Values estimated by a neural network for materials that may not exist.

Compound, Symmetry, Case, Method, Remark, Result
orthorhombic SrLaInO4, Pca21, N_O, ML-HSE, further charges may be stable, acceptor level (0/−1) above Ev 1.76 eV
monoclinic Zn3Te2Se, Cc, "Nd_Zn, in the growth that favours it most", ML-r2SCAN+rVV10 with HSE06 band edges, further charges may be stable, ΔHf (EF = E_VBM + Eg/2) 1.77 eV
Zr9Ir2N6, C2/m, -, ML-r²SCAN, -, E_f -1.59 eV per atom
amorphous Si64O24P12 oxide, -, -, ML-r2SCAN+rVV10, a learned potential made the glass, Young's modulus E 63 GPa
rhombohedral Ca2AlSbO6, R-3, -, ML-r2SCAN and HSE06, -, optical dielectric constant 3.45
non-crystalline Si0.43Zn0.36Li0.21O1.325, -, -, ML-r2SCAN with HSE06's shift, a learned potential made the glass; this method failed a lab check, estimated optical band gap (Tauc) 4.34 eV
tetragonal Ba2Pd4GaF3, P-4m2, -, ML-r²SCAN, -, ωp 2.88 eV
MgAg2ZnF8, P-1, -, ML-r2SCAN and HSE06, -, static relative permittivity 6.6
rhombohedral La4Ga3CuSi2Pt8, R3m, -, ML-r²SCAN, -, ωp 3.13 eV
"Cmcm MgTi2O5(110) on Pnnm FeP2(010), fit 2", -, -, ML-r2SCAN+rVV10 with HSE06 band edges, -, hole barrier from MgTi2O5 into FeP2 -2.36 eV
"non-crystalline AlWHfOxNy (Al:W:Hf = 67:19:14, O:N = 54:46)", -, -, ML-r2SCAN+rVV10, a learned potential made the glass, density 5.55 g/cm³
rhombohedral MgZnSe2, R3m, "Vac_Zn migration, ion charge: 2, path: the easiest", ML-HSE06 on a learned potential's paths, -, migration energy 0.99 eV
triclinic Cd3Mn(H2PO3)8·4H2O, P1, -, ML-r²SCAN, -, shear modulus 16.2 GPa
orthorhombic Zn4Ga3B3O13, Amm2, -, ML-HSE, -, estimated band gap Eg 4.56 eV
monoclinic SrCa4S5, C2/m, Eu_Sr, ML-HSE, further charges may be stable, donor level (+1/0) above Ev 1.02 eV
tetragonal AgMg2GaS4, I-42m, at 300 K, ML-r²SCAN, -, lattice thermal conductivity κl in the absence of isotopic disorder 3.4 W m⁻¹ K⁻¹